Output of a DFT surrogate for possibly hypothetical materials (not calculations)

Compound; Space group; System; Method; Result
indium metal (In); I4/mmm; dilute Si impurity; ML-r2SCAN meta-GGA; solution energy referenced to the solute's elemental chemical potential 1.2 eV
Zn₂AlP₅; I-4; V_Al migration, ion charge: 1, path: the easiest; ML-HSE06 on a learned potential's paths; barrier height for migration 1.8 eV
TaSbO₄; I4₁md; Ta–Sb antisite pair, charge: 0; ML-r2SCAN+U; ΔE for site exchange of a nearby atom pair 1.1 eV
NaMnOF₂; Cmcm; -; ML-r2SCAN+U; predicted band gap Eg 2.1 eV